Surrogate-model predictions

At the estimated HSE06 level, interstitial C next to interstitial Cu in 4H-SiC [P63mc] (remark: shallow levels aren't counted) shows a (+3/+2) level relative to the valence band maximum of 0.28 eV.
According to ML-estimated HSE06, a carbon–silicon defect pair (C_Y–Si_Y) in cubic Y2O3 [Ia-3] (remark: shallow levels aren't counted) has a (+2/0) level relative to the valence band maximum of 3.8 eV.
At the surrogate HSE06 level, a sodium–hydrogen defect pair (Na_Hf–H_i) in ordered Hf0.5Zr0.5O2 [Pc] (an ordered alloy) (remark: shallow levels aren't counted) shows a (−2/−4) level relative to the valence band maximum of 4.48 eV.
At the ML-HSE06 level, a chlorine–nitrogen defect pair (Cl_O–N_O) in hafnon (HfSiO4) (remark: shallow levels aren't counted) shows a (+5/+3) level relative to the valence band maximum of 0.56 eV.
At the surrogate HSE06 level, a selenium–yttrium defect pair (Se_O–Y_Al) in alpha-Al2O3 (remark: shallow levels aren't counted) shows a (+1/0) level relative to the valence band maximum of 2.16 eV.
At the ML-predicted HSE06 level, interstitial C next to interstitial Co in monoclinic HfO2 [P21/c] (remark: shallow levels aren't counted) shows a (−3/−4) level relative to the valence band maximum of 5.59 eV.
At the ML-HSE06 level, a copper–iodine defect pair (Cu_Ti–I_O) in anatase TiO2 (remark: shallow levels aren't counted) shows a (+2/0) level relative to the valence band maximum of 1.44 eV.
According to estimated HSE06, a boron–magnesium defect pair (B_In–Mg_In) in bixbyite In2O3 [Ia-3] (remark: shallow levels aren't counted) has a (0/−1) level relative to the valence band maximum of 1.21 eV.
According to ML-predicted HSE06, a vacancy–silicon defect pair (V_Ge–Si_i) in zincblende Si0.5Ge0.5 (an ordered alloy) (remark: shallow levels aren't counted) has a (+2/+1) level relative to the valence band maximum of 0.03 eV.
According to ML-predicted HSE06, a zirconium–fluorine defect pair (Zr_O–F_i) in monoclinic ZrO2 [P21/c] (remark: shallow levels aren't counted) has a (+3/+1) level relative to the valence band maximum of 3.24 eV.
According to ML-HSE06, Si on N's site next to interstitial Mn in beta-Si3N4 [P63/m] (remark: shallow levels aren't counted) has a (−1/−2) level relative to the valence band maximum of 5.5 eV.
At the estimated HSE06 level, a vacancy–sodium defect pair (V_Ge–Na_i) in Ge (remark: shallow levels aren't counted) shows a (−2/−3) level relative to the valence band maximum of 0.46 eV.
According to ML-HSE06, a rhenium–hydrogen defect pair (Re_Si–H_i) in alpha-quartz SiO2 (remark: shallow levels aren't counted) has a (+2/+1) level relative to the valence band maximum of 2.7 eV.
According to surrogate HSE06, a magnesium–niobium defect pair (Mg_B–Nb_B) in h-BN [P63/mmc] (remark: shallow levels aren't counted) has a (+2/+1) level relative to the valence band maximum of 0.57 eV.
At the ML-predicted HSE06 level, a silver–vacancy defect pair (Ag_Mo–V_Mo) in molybdenite (MoS2) [P63/mmc] (remark: shallow levels aren't counted) shows a (−1/−2) level relative to the valence band maximum of 0.79 eV.
At the ML-HSE06 level, an oxygen–sodium defect pair (O_C–Na_i) in cubic diamond (C) (remark: shallow levels aren't counted) shows a (0/−1) level relative to the valence band maximum of 3.38 eV.